This document contains no calculations or measurements, only machine-learned estimates of what each named method would give. Some random noise has been added.

Property: relaxed separation energy per unit area; system: a film of Co(0001) on zircon-type ScPO4(100) with 10.5 F atoms per square nanometre at the interface (remark: this method failed a lab check: a work of adhesion's change between two substrates); estimated r2SCAN+rVV10 value: 0.52 J/m².
If estimated r2SCAN+rVV10 is used for Li(110) on α-silicon nitride-type Si3N4(0001) with Zr at 1/3 monolayer coverage where the two meet (remark: this method failed its lab check), the resulting relaxed interfacial work of separation is 2.2 J/m2.
Estimated interfacial work of separation for MoC(10-11) (tungsten carbide structure) covered first with N at an areal density of 7.3 nm^-2 and then with In(101) (remark: this method has passed no lab check, and failed one on pairs that react) (estimated r2SCAN+rVV10): 1.36 J/m2.
What does estimated r2SCAN give for the relaxed work of separation (impurity left on the energetically preferred surface) of the In(101)/orthorhombic perovskite-type LaGaO3(120) boundary decorated with 7.4 S atoms per square nanometre (remark: not checked against measurements)? 0.54 J/m².
With estimated r2SCAN, the relaxed work of separation (impurity left on the energetically preferred surface) for LiNbO3(11-20) (lithium niobate structure) coated with Sn(100), with 10.6 atoms/nm² of F at the boundary (remark: not checked against measurements) is 0.8 J/m2.
The predicted interfacial work of separation for Fe2P-type Pd2Si(10-11) coated with Pb(001), with 1.2e15 atoms/cm² of O at the boundary (remark: this method has passed no lab check, and failed one on pairs that react), using estimated r2SCAN+rVV10, is 2.37 J/m2.
Entry for a film of In(101) on MgF2(110) (rutile structure) with 2.0 atoms of Cl per square nanometre at the interface (remark: not checked against measurements): estimated r2SCAN relaxed adhesion energy (work per area to split the interface, minimized over which surface keeps the impurity) = 0.34 J/m².
Using estimated r2SCAN, we find that the relaxed film-substrate work of separation for Sb(0001) deposited over a sheet density of 7.4e14 S atoms per cm² on Nb-ended aluminium diboride-type NbB2(0001) (remark: not checked against measurements) is 0.1 J/m².
The short answer is that the estimated r2SCAN+rVV10 relaxed separation work (lower of the values for leaving the impurity on the film or on the substrate) for the Co(0001)/baddeleyite-type ZrO2(-111) interface with a sheet density of 3.4e14 Cl atoms per cm² (remark: this method failed a lab check: a work of adhesion's change between two substrates) is 0.43 J/m2.
Method: estimated r2SCAN+rVV10; property: work of separation (relaxed, with the impurity staying on whichever surface gives the lower energy); structure: the Au(001)/rock salt-type TiN(001) interface after the addition of S at a coverage of 1.10 ML (remark: this method has passed no lab check, and failed one on pairs that react); value: 0.6 J/m2.
The relaxed adhesion energy (work per area to split the interface, minimized over which surface keeps the impurity) obtained with estimated r2SCAN for Pd(001) deposited over Cl at 13.3 atoms per nm² on fluorite-type PbF2(111) (remark: not checked against measurements) is 0.2 J/m².
The value we adopt for the estimated r2SCAN+rVV10 film-substrate work of separation (including relaxation, with the impurity remaining on the surface where it is more stable) of tetragonal zirconia-type HfO2(001) covered first with 1.1e15 S atoms per square centimetre and then with Rh(001) (remark: this method failed a lab check: a work of adhesion's change between two substrates) is about 0.4 J/m2.
[estimated r2SCAN] The relaxed work of separation for Tl(0001) deposited over 1.3e15 F atoms per square centimetre on ζ-Fe2N-type W2C(101) (remark: not checked against measurements) is about 0.91 J/m².
For the Ir(001)-on-rutile-type TiO2(100) interface carrying N at an areal density of 2.5 nm^-2 (remark: not checked against measurements), estimated r2SCAN gives the relaxed work of separation as 0.7 J/m².
Estimated r2SCAN+rVV10 predicts the relaxed work of separation for a film of Bi(0001) on anti-rutile-type Ti2N(111) with 1.2e15 Cr atoms per square centimetre at the interface (remark: this method has passed no lab check, and failed one on pairs that react) to be 2.4 J/m².
We report the estimated r2SCAN+rVV10 relaxed interfacial work of separation for Bi(0001) in contact with B-ended HfB2(0001) (aluminium diboride structure) across an interface containing a sheet density of 4.5e14 Mn atoms per cm² (remark: this method has passed no lab check, and failed one on pairs that react) as 1.91 J/m2.
With estimated r2SCAN, the interfacial work of separation for the Au(111)/VB(101) (CrB structure) stack with 0.89 ML of S between the layers (remark: not checked against measurements) is about 0.1 J/m².
